# A fitted model's guesses for materials that may not exist (not calculations)

With ML-r²SCAN+rVV10 with HSE06 band edges, we obtain for Cl replacing S in silver indium disulfide in Fd3̄m (in the growth that favours it most) (remark: further charges may be stable) a defect formation energy with EF halfway between the VBM and CBM of -0.06 eV.